Machine-learning estimates, not calculations

ML-estimated r²SCAN+rVV10 gives potassium aurate (010) covered by hexagonal molybdenum ditelluride (0001) a work of separation (WoS) of 0.2 J/m2.
ML-estimated r²SCAN+rVV10 predicts that tin(IV) fluoride (001) covered by magnesium oxide (100) has a work of separation (WoS) of 0.5 J/m2.
ML-estimated r²SCAN+rVV10 gives cadmium telluride (100) covered by copper(111) (remark: this method failed a lab check: work of separation) a work of separation (WoS) of 1.1 J/m2.
ML-estimated r²SCAN+rVV10 predicts that Fd-3m Fe3O4(110) on Pnma LaYO3(100) (remark: this method failed a lab check: work of separation) has a work of separation (WoS) of 1.7 J/m2.
ML-estimated r²SCAN+rVV10 predicts that AgScO2(0001) covered by platinum(100) (remark: this method failed a lab check: work of separation) has a work of separation (WoS) of 2.2 J/m2.
ML-estimated r²SCAN+rVV10 predicts that Fm-3m Ir2P(100) on P-6m2 MoP(0001) has a work of separation (WoS) of 6.5 J/m2.
ML-estimated r²SCAN+rVV10 predicts that Ir3Si(001) covered by NdHg(110) has a work of separation (WoS) of 3.6 J/m2.
ML-estimated r²SCAN+rVV10 gives the CuPd(110)–cobalt monosilicide (110) interface (remark: this method has passed no lab check, and failed one on pairs that react) an interfacial cleavage energy of 3.6 J/m2.
ML-estimated r²SCAN+rVV10 gives the lanthanum(001)–zirconium monosilicide (210) interface (remark: this method has passed no lab check, and failed one on pairs that react) an interfacial cleavage energy of 2.3 J/m2.
ML-estimated r²SCAN+rVV10 gives the beryllium(0001)–tungsten trioxide (−101) interface (remark: this method failed a lab check: a work of adhesion's change between two substrates) an interfacial cleavage energy of 1.2 J/m2.
ML-estimated r²SCAN+rVV10 predicts that hafnium nitride (100) covered by rhodium(110) has a work of separation (WoS) of 3.8 J/m2.
ML-estimated r²SCAN+rVV10 predicts that P-3m1 La2O3(0001) on C2/c GdNbO4(010) has a work of separation (WoS) of 1.5 J/m2.
ML-estimated r²SCAN+rVV10 predicts that copper zinc germanium sulfide (001) covered by Ba3SnO(100) (remark: this method failed a lab check: work of separation) has a work of separation (WoS) of 2.2 J/m2.
ML-estimated r²SCAN+rVV10 gives Zr9S2(001) covered by trimolybdenum silicide (100) a work of separation (WoS) of 4.5 J/m2.
ML-estimated r²SCAN+rVV10 gives silver iodide (110) covered by sodium bromide (110) a work of separation (WoS) of 0.2 J/m2.
ML-estimated r²SCAN+rVV10 predicts that potassium hexachlorostannate (111) covered by RbLuSe2(0001) has a work of separation (WoS) of 0.3 J/m2.
ML-estimated r²SCAN+rVV10 predicts that hafnium silicate (110) covered by tin(100) (remark: this method failed a lab check: work of separation) has a work of separation (WoS) of 0.4 J/m2.
ML-estimated r²SCAN+rVV10 predicts that R-3c NaNO3(0001) on P-3m1 MgBr2(0001) has a work of separation (WoS) of 0.2 J/m2.
ML-estimated r²SCAN+rVV10 predicts that Ba3As2O8(0001) covered by ilmenite-type calcium stannate (0001) has a work of separation (WoS) of 1.5 J/m2.
ML-estimated r²SCAN+rVV10 predicts that niobium arsenide (001) covered by molybdenum phosphide (10-11) has a work of separation (WoS) of 4.3 J/m2.
ML-estimated r²SCAN+rVV10 gives P-3m1 MgAl2C2(10-11) on P2/c MgWO4(010) a work of separation (WoS) of 1.1 J/m2.
ML-estimated r²SCAN+rVV10 predicts that I4/mmm ZrH2(101) on P6/mmm NbAu2(11-20) has a work of separation (WoS) of 2.9 J/m2.
ML-estimated r²SCAN+rVV10 gives dicobalt silicide (101) covered by Cu3Sn(021) a work of separation (WoS) of 3.2 J/m2.
ML-estimated r²SCAN+rVV10 gives PrMg(100) covered by palladium diarsenide (100) a work of separation (WoS) of 2.8 J/m2.
ML-estimated r²SCAN+rVV10 predicts that the zirconium(0001)–Ga-ended Ti2GaC(0001) interface (remark: this method has passed no lab check, and failed one on pairs that react) has an interfacial cleavage energy of 3.7 J/m2.
ML-estimated r²SCAN+rVV10 predicts that palladium disulfide (001) covered by orthorhombic barium titanate (100) has a work of separation (WoS) of 0.7 J/m2.
ML-estimated r²SCAN+rVV10 gives yttrium tantalate (001) covered by hexagonal molybdenum disulfide (0001) a work of separation (WoS) of 0.3 J/m2.
ML-estimated r²SCAN+rVV10 gives scandium monosilicide (001) covered by hafnium monosilicide (210) a work of separation (WoS) of 2.1 J/m2.
ML-estimated r²SCAN+rVV10 gives Sc4C3(100) covered by diiron boride (001) (remark: this method failed a lab check: work of separation) a work of separation (WoS) of 3.1 J/m2.
ML-estimated r²SCAN+rVV10 gives Fm-3m Ag(100) on Cmcm ZrSi2(010) a work of separation (WoS) of 2.3 J/m2.
ML-estimated r²SCAN+rVV10 predicts that SrZnF4(001) covered by zirconium tritelluride (001) (remark: this method failed a lab check: work of separation) has a work of separation (WoS) of 0.3 J/m2.
ML-estimated r²SCAN+rVV10 gives YNi2(100) covered by FeCo(110) a work of separation (WoS) of 3.7 J/m2.